Rough figures, taken from calculations and perturbed at random.

Property: transition level above valence band (+1/0); system: Si on Hf's site next to a vacancy of Hf in HfZrO4 (Pc, an ordered alloy) (remark: Si_Hf–v_Hf(+1) can rearrange into a lower defect; the host may rearrange around Si_Hf–v_Hf(+1); a lower state of Si_Hf–v_Hf(+1) may be missing; the host may rearrange around Si_Hf–v_Hf(0)); approximate HSE06 value: 0.9 eV.
Note on the H–B complex (H_i–B_Si) in alpha-quartz O2Si (P3_221, No. 154) (remark: B_Si–H_i(-2) is lower with its parts further apart; the host may rearrange around B_Si–H_i(-2)): transition level below conduction band (0/-2) with approximate HSE06 is about 1.58 eV.
The approximate HSE06 value of the binding energy (positive if they attract) (Be_Ga(-1) + v_Ga(-3) → Be_Ga–v_Ga(-4)) for the vacancy–Be complex (V_Ga–Be_Ga) in β-Ga2O3 (C2/m, No. 12) (remark: Be_Ga–v_Ga(-4) may not be converged; Be_Ga–v_Ga can rearrange into a lower defect; v_Ga can rearrange into a lower defect) is about -1.1 eV.
System: the InAs0.875Sb0.125/GaSb heterojunction (substrate: GaSb(001)); functional: approximate HSE06 + SOC; hole barrier from the first layer into the second: about -0.37 eV.
System: a film of NiAl (110) on ruthenium diboride-structured RuB2 (110); functional: approximate r2SCAN+rVV10; work of separation: about 3.0 J/m².
